Estimates, from a fitted model

Panel (b): Sb₁.₈₄Nb₀.₁₆EuO₄Cl, room-temperature ML-estimated band gap 1.00 eV.
The ML-estimated Debye temperature shown by the indium niobium telluride In₂NbTe₄ is 144 K.
For KScGeO₄, the room-temperature ML-estimated atomic volume Ω is 15.24 Å³/atom.
Subject: the calcium oxide Ca₄O₃ ML-estimated maximum zone-centre phonon frequency
Hi, the value is 422 cm⁻¹.
the strontium erbium selenide SrEr₂Se₄ (Pnma, No. 62)'s room-temperature ML-estimated band gap is 2.66 eV.
The ML-estimated Young's modulus shown by intermetallic TbCo₂Pb is 110 GPa.
What's the ML-estimated elastic modulus of the calcium samarium silicide CaSm₂Si₂? It's 117 GPa.
the calcium europium titanium oxide CaEu₂Ti₃O₁₀ (space group Pnnm, No. 58) datasheet
ML-estimated forbidden gap (typ.): 2.2 electron volts
Example 2.3. Y2Be3Ge6O18 has an ML-estimated bandgap of 5.47 eV.
Parameter used for NiTePbO₆ — ML-estimated volume per atom: 12.2 Å³
In AlMoAs₂O₉, ML-estimated volume per atom is 13.73 Å³.
Update: the rubidium scandium silver bromide Rb₂ScAgBr₆ ML-estimated thermal conductivity is 0.0037 W/(cm K).